Formula  Method  Interface dipole (ID) [eV]
BiTaO₄(010)/MgTiO₃(0001)  ML-r2SCAN+rVV10  -0.11
Ru(0001)/Mg₂Ge(111)  ML-r2SCAN+rVV10  2.42
FeSe₂(101)/rhombohedral InSe(0001)  ML-r2SCAN+rVV10  0.09
Y₂O₃(110)/LiRhO₂(0001)  ML-r2SCAN+rVV10  0.92
Pt(100)/SrS₂(112), coincidence cell 2  ML-r2SCAN+rVV10  2.22
Pnma SrRuO3(100) on F-43m BeS(110)  ML-r2SCAN+rVV10  -0.96
MgBr₂(0001)/rhombohedral Al₂O₃(01-12)  ML-r2SCAN+rVV10  -0.29
RbN₃(112)/Cu₃NbSe₄(100)  ML-r2SCAN+rVV10  -0.70
FePt(001)/GaAs(110)  ML-r2SCAN+rVV10  0.08
ZrGe₂(010)/BaAl₂O₄(0001)  ML-r2SCAN+rVV10  1.02
RbBr(100)/tetragonal SrTiO₃(110)  ML-r2SCAN+rVV10  -0.85
I4/mmm TaNi2(110) on P63mc BeO(10-10)  ML-r2SCAN+rVV10  0.87
ZrTe₂(0001)/Y₂Si₂O₇(010)  ML-r2SCAN+rVV10  0.27
PbClF(001)/SiO₂(001) (P4₃2₁2)  ML-r2SCAN+rVV10  -1.52
TaSb₂(001)/Si(110)  ML-r2SCAN+rVV10  -1.31
C2/c Bi2Ti4O11(100) on I4/mmm Ba2ZrO4(001), fit 2  ML-r2SCAN+rVV10  1.69